Q: What does an ML model of a learned potential give for melt-quenched amorphous Si0.93Sc0.07O1.965?
A: The density is 2.2 g/cc.

Q: What does an ML model of a learned potential give for melt-quenched amorphous TeOxNy (O:N = 95:5)?
A: The density is 4.7 g/cc.

Q: What does an ML model of a learned potential give for melt-quenched amorphous Sc0.41Ta0.4La0.19O1.9?
A: The density is 6.1 g/cc.

Q: What does an ML model of a learned potential give for melt-quenched amorphous ScMgSiOxNy (Sc:Mg:Si = 47:28:25, O:N = 66:34)?
A: The density is 3.4 g/cc.

Q: What does an ML model of a learned potential give for amorphous Sb62Ta38 oxide?
A: The density is 5.3 g/cc.

Q: What does an ML model of a learned potential give for melt-quenched amorphous Si0.81Sc0.19O1.905?
A: The density is 2.4 g/cc.

Task: estimate the ML model of a learned potential result for amorphous Al41Y26Ta21Si12 oxide.
Answer: density 4.8 g/cc

Q: What does an ML model of a learned potential give for melt-quenched amorphous Ta0.31Sr0.31Si0.25La0.13O1.78?
A: The density is 5.4 g/cc.

Q: What does an ML model of a learned potential give for melt-quenched amorphous Ta0.45Al0.31La0.24O1.95?
A: The density is 6.1 g/cc.

Q: What does an ML model of a learned potential give for amorphous Si72Al24Ti4 oxynitride with 7% N?
A: The density is 2.4 g/cc.

Q: What does an ML model of a learned potential give for amorphous Si56Ta31Ti7Mn6 oxide?
A: The density is 3.8 g/cc.

Task: estimate the ML model of a learned potential result for melt-quenched amorphous SiScOxNy (Si:Sc = 88:12, O:N = 86:14).
Answer: density 2.5 g/cc

Q: What does an ML model of a learned potential give for melt-quenched amorphous Ga0.06Sb0.1S0.84?
A: The density is 2.7 g/cc.

Q: What does an ML model of a learned potential give for amorphous Ge35Si5Se60?
A: The density is 4.3 g/cc.

Q: What does an ML model of a learned potential give for amorphous Al58As42 oxynitride with 39% N?
A: The density is 3.6 g/cc.

Task: estimate the ML model of a learned potential result for melt-quenched amorphous Ga0.04Ge0.25Se0.71.
Answer: density 4.0 g/cc

Q: What does an ML model of a learned potential give for melt-quenched amorphous Si0.51Al0.4Ti0.09O1.8?
A: The density is 2.5 g/cc.

Task: estimate the ML model of a learned potential result for melt-quenched amorphous Rh0.47Si0.22Te0.31.
Answer: density 4.7 g/cc

Task: estimate the ML model of a learned potential result for melt-quenched amorphous Al0.66La0.21Si0.13O1.565.
Answer: density 3.7 g/cc

Task: estimate the ML model of a learned potential result for melt-quenched amorphous Si0.82Sc0.11Sr0.07O1.875.
Answer: density 2.5 g/cc

Q: What does an ML model of a learned potential give for melt-quenched amorphous Si0.54Al0.33Ta0.13O1.9?
A: The density is 3.0 g/cc.

Q: What does an ML model of a learned potential give for melt-quenched amorphous Ga0.09Si0.21Te0.54S0.16?
A: The density is 4.1 g/cc.

Q: What does an ML model of a learned potential give for amorphous As83Y17 oxynitride with 37% N?
A: The density is 4.4 g/cc.

Task: estimate the ML model of a learned potential result for amorphous Si57Ti43 oxide.
Answer: density 2.8 g/cc